These notes report only estimates from a machine-learned model of what the named methods would give, not calculations or measurements. Some random noise has been added.

For the complex formed by a platinum-for-indium substitution and a tantalum-for-indium substitution in indium monophosphide (InP), the ML-predicted HSE06 binding energy Eb (neutral pair from neutral constituents, > 0 is attractive) is 0.41 eV.
[ML-predicted HSE06] The complex binding energy for neutral defects (> 0 is attractive) for a Ni dopant on a Si site adjacent to a Zn dopant on a Si site in zincblende SiGe (F-43m, ordered alloy structure) is 0.3 eV.
With the ML-predicted r²SCAN functional, the interfacial work of separation for a film of In (101) on Mo2C (111) (ζ-Fe2N structure) with O at 1 monolayer coverage at the interface (remark: not checked against measurements) works out to 1.3 J/m2.
Using ML-predicted HSE06, we find that the binding energy (positive if they attract) (between neutral defects) for a zinc-on-cerium substitution adjacent to the oxygen vacancy (Zn(Ce)–V(O)) in ceria (CeO2) is 3.00 eV.
ML-predicted HSE06 Eb (neutral defects, isolated defects minus complex) for Cd incorporated on the Ge sublattice adjacent to P incorporated on the Ge sublattice in zincblende Si0.5Ge0.5 (F-43m, No. 216, alloy in an ordered configuration): about 1.3 eV.
For a system consisting of the defect in diamond cubic silicon made by adding Fe at an interstitial site to the dopant-decorated vacancy Sb3V (remark: all defects neutral), the ML-predicted HSE06 stepwise interstitial binding energy is about 1.8 eV.
Note on Sn (100)/MoO2 (100) (tugarinovite structure) with S at 2/3 monolayer coverage between film and substrate (remark: not checked against measurements): work of separation (relaxed separated slabs minus the joined interface, per unit area, with the impurity on its preferred side) with ML-predicted r²SCAN is 0.7 J/m2.
Method: ML-predicted HSE06; property: interstitial-to-cluster binding energy; structure: the complex formed when an interstitial F atom joins a monovacancy with one P substituted in its first shell in diamond-cubic Ge (Fd-3m) (remark: all defects neutral); value: 1.48 eV.
If you need the binding energy (positive if they attract) (between neutral defects) for a nearest-neighbor H_Ge–Ca_Ge pair in diamond-cubic germanium, ML-predicted HSE06 gives 2.9 eV.
For interstitial Al trapped by a complex of one vacancy and one C on adjoining lattice sites in diamond cubic Si (Fd-3m), the incremental binding energy (separate cluster and interstitial minus the combined complex, all neutral) at the ML-predicted HSE06 level of theory is about 6.3 eV.
Evaluating the binding energy (positive if they attract) (between neutral defects) for a silicon–oxygen defect pair (Si(Se)–O(i)) in zinc-blende SeZn (F-43m, no. 216) with ML-predicted HSE06 gives 3.3 eV.
Applied to the nearest-neighbour pair of F at a site normally held by Mo and H at a site normally held by Mo in 1L MoTe2, ML-predicted HSE06 gives the binding energy (separated minus paired, all defects neutral) as about 2.1 eV.
According to ML-predicted HSE06, the binding energy (positive if they attract) (between neutral defects) for the Nbᵢ–Alᵢ complex in diamond-cubic Ge (Fd3̄m) equals 1.42 eV.
The short answer is that the ML-predicted r²SCAN+rVV10 relaxed work of separation (impurity left on the energetically preferred surface) for the Ni (111)/TaN (001) (rock salt structure) stack with 11.4 atoms/nm² of B between the layers (remark: this method has passed no lab check, and failed one on pairs that react) is 3.2 J/m2.
Question: For diamond cubic silicon (Fd-3m) containing the H interstitial attached to a vacancy decorated with one Mg on adjacent substitutional sites (remark: all defects neutral), what is the incremental interstitial binding energy in ML-predicted HSE06? Answer: 2.45 eV.
Here the E_bind (neutral defects, > 0 is attractive) for the Ba_La-Al_La associate in hexagonal La2O3 is given by ML-predicted HSE06 as about 0.6 eV.
The trapping energy (energy released when the neutral cluster binds one more neutral interstitial) that ML-predicted HSE06 assigns to the Ag interstitial held at the Al3V complex in Ge is about 3.19 eV.
